Rough figures, taken from calculations and perturbed at random

Formula	Symmetry	Case	Method	Remark	Result
MoS2	P63/mmc	interstitial Ru diffusion, bulk 2H, charge 0	approximate r2SCAN	At the highest saddle the closed shell isn't the lowest electronic state; If the spin changes on the way, to 2 unpaired electrons, the barrier in r2SCAN could be as low as 0.87 eV; If the spin changes on the way, to 2 unpaired electrons, the barrier in HSE06 could be as low as 0.78 eV	activation energy for migration (within the (0 0 1) plane) 1.29 eV
anatase TiO2	-	Y on Ti's site	approximate HSE06	-	transition level above valence band (0/-1) 0.73 eV
germanium	-	complex of B replacing a Ge atom and a Li atom at an interstitial site	approximate HSE06	-	energy gain upon B_Ge(-1) + Li_i(+1) → B_Ge–Li_i(0) -0.08 eV
monoclinic ZrO2	-	C_O-Sc_Zr complex	approximate HSE06	C_O–Sc_Zr(+3) has rearranged away from the named sites; the host may rearrange around C_O(+4)	binding energy of the complex formed via C_O(+4) + Sc_Zr(-1) → C_O–Sc_Zr(+3) 1.43 eV
C	Fd-3m	interstitial hafnium diffusion, diamond-cubic, charge +1, unpaired electrons: 1	approximate r2SCAN	In r2SCAN a form with the displaced host atom further from the guest, or the host further rearranged, lies up to 1.2 eV below the lowest compact form	rate-limiting migration barrier (in all three dimensions) 2.46 eV
2H-WSe2	-	vacancy left by a missing W atom with Re at a site normally held by W as its nearest neighbour	approximate HSE06	-	ε(-1/-2) above the valence band maximum 1.45 eV
Si-I	-	nearest-neighbor pair of a Ni interstitial and a P atom occupying a Si site	approximate HSE06	-	neutral binding energy -0.16 eV
beta-Si3N4	P63/m	B on Si's site next to C on Si's site	approximate HSE06	-	defect-pair binding energy for B_Si(-1) + C_Si(-2) → B_Si–C_Si(-3) -1.32 eV
4H-SiC	-	first-neighbour pair formed by substitutional N on the C site and the O_C substitutional defect	approximate HSE06	-	position of the +2/+1 level above the VBM 1.72 eV
quartz-type GeO2	-	F at an O site paired with a Ge vacancy	approximate HSE06	a lower state of F_O–v_Ge(+2) may be missing; F_O–v_Ge can rearrange into a lower defect; v_Ge can rearrange into a lower defect	binding energy (attraction positive) for F_O(+1) + v_Ge(0) + h⁺ → F_O–v_Ge(+2) 4.07 eV
wurtzite BeO	-	-2 state of C_O–V_O pair	approximate r2SCAN	At the highest saddle the closed shell isn't the lowest electronic state	kinetic barrier to long-range diffusion (within the (0 0 1) plane) 4.93 eV
sapphire (Al2O3)	-	single Mg atom replacing Al paired with a single O vacancy at nearest-neighbour distance	approximate HSE06	-	pair binding energy for a Fermi level at the conduction band's bottom -0.38 eV
monoclinic HfO2	-	vacant Hf site	approximate HSE06	v_Hf(+1) can rearrange into a lower defect; the host may rearrange around v_Hf(+1); a lower state of v_Hf(+1) may be missing; the host may rearrange around v_Hf(0)	location of ε(+1/0) above the valence band edge 0.6 eV
GaAs	-	+1 state of Cr in interstitial configuration, zinc-blende, unpaired electrons: 5	approximate r2SCAN	-	migration barrier (in all three dimensions) 0.55 eV
wurtzite AlN	P63mc	S on N's site	approximate HSE06	-	transition level above valence band (+1/0) 5.32 eV
periclase (MgO)	-	V_Mg-V_Mg pair	approximate HSE06	the host may rearrange around v_Mg–v_Mg(+1); a lower state of v_Mg–v_Mg(+1) may be missing; v_Mg–v_Mg(0) can rearrange into a lower defect; the host may rearrange around v_Mg–v_Mg(0)	+1/0 charge-state transition energy above the VBM 0.41 eV
alpha-GaN	-	P on the N site beside C in place of one Ga atom	approximate HSE06	C_Ga–P_N(+1) can rearrange into a lower defect; C_Ga–P_N can rearrange into a lower defect	association energy for C_Ga(+1) + P_N(0) → C_Ga–P_N(+1) 1.6 eV
zinc-blende GaP	F-43m	Cd on Ga's site next to Te on P's site	approximate HSE06	-	pair binding energy at total charge 0 0.61 eV
HfZrO4	Pc	F_O substitution paired with La substituting for Hf, an ordered alloy	approximate HSE06	-	location of ε(-1/-2) above the valence band edge 5.6 eV
beta-Ga2O3	-	complex of Hf at a Ga site and substitutional Li on the Ga sublattice	approximate HSE06	-	association energy for Hf_Ga(+1) + Li_Ga(-1) → Hf_Ga–Li_Ga(0) 0.48 eV
zinc-blende ZnS	-	missing S atom next to a H interstitial	approximate HSE06	-	binding energy (positive if they attract) (Fermi level at mid-gap) 1.99 eV
wurtzite ZnO	-	F on O's site next to F on O's site	approximate HSE06	-	pair binding energy for a Fermi level at the valence band's top -0.25 eV
SiGe, ordered as zinc blende (the real alloy is random)	-	complex of the Ge vacancy and a vacancy on the Si sublattice at nearest-neighbour separation	approximate HSE06	v_Ge–v_Si(0) can rearrange into a lower defect; v_Ge–v_Si can rearrange into a lower defect	transition level above valence band (+1/0) 0.43 eV
ZnTe	F-43m	diffusing P interstitials in charge state -1, zinc-blende	approximate r2SCAN	The final single points moved r2SCAN's barrier by -0.15 eV, so it depends on the k-points, or on which electronic state a run finds	activation energy for migration (at least along [1 0 -1]) 0.47 eV